Surrogate-model predictions

ZnSe (F-43m), Ni on the Zn site paired with a Zn vacancy [-1], zinc-blende by ML-predicted HSE06 → diffusion barrier 1.25 eV
BeO (P63mc), Ru interstitial [+2], wurtzite by ML-r2SCAN → migration barrier 2.09 eV
GaP, Ge_i(+2), zinc-blende by estimated r2SCAN → migration barrier 1.38 eV
C (Fd-3m), interstitial I atoms in charge state +1, diamond-cubic by surrogate r2SCAN → hopping barrier for long-range diffusion 6.17 eV
GaN (P63mc), phosphorus migration by the vacancy mechanism, wurtzite, on Ga's site, paired with a vacancy of Ga, charge -1 by ML-predicted r2SCAN → activation energy for migration 3.41 eV
bixbyite In2O3, Re_In with a neighbouring V_In with charge +1 by ML-predicted r2SCAN → long-range migration barrier 3.33 eV
Si (Fd-3m), tungsten migration by the interstitial mechanism, diamond-cubic, charge 0 by ML-r2SCAN → rate-limiting migration barrier 1.95 eV
Ge, 0 state of interstitial Si atoms, diamond-cubic by surrogate r2SCAN → migration energy 0.61 eV